These calculated values have been blurred a little, so none is exact

- corundum Al2O3, P(i) diffusion, +5 charge state: approximate DFT-r2SCAN (remark: r2SCAN's barrier changed by +0.91 eV from the smaller supercell to the larger, so it may not be converged in the cell's size) E_mig for 3D diffusion 3.61 eV
- rutile SnO2, C(i) diffusion, +4 charge state: approximate DFT-r2SCAN migration barrier E_m in the [0 0 1] direction 1.22 eV
- Ta (Im-3m), Ge migration by the vacancy mechanism, bcc, on Ta's site, paired with a vacancy of Ta: approximate DFT-r2SCAN E_mig for 3D diffusion 0.97 eV
- fluorite-type CaF2, O(i) diffusion, neutral: approximate DFT-r2SCAN E_mig for 3D diffusion 0.04 eV
- rhombohedral AlLaO3, As(i) diffusion, +3 charge state: approximate DFT-r2SCAN (remark: At the highest saddle the closed shell isn't the lowest electronic state) E_mig for 3D diffusion 1.78 eV
- tetragonal SnO, F(i) diffusion, -1 charge state: approximate DFT-HSE06 migration energy barrier E_m parallel to the (0 0 1) plane 0.25 eV
- rock-salt ZrN, vacancy-mediated W diffusion on the Zr sublattice: approximate DFT-r2SCAN (remark: The lowest form has the vacancy as far from the guest as the definition allows, so they may repel, and be kept together only by the definition) E_mig for 3D diffusion 3.53 eV
- polar orthorhombic HfO2, Be(i) diffusion, +2 charge state: approximate DFT-r2SCAN migration barrier E_m in the [0 0 1] direction 1.16 eV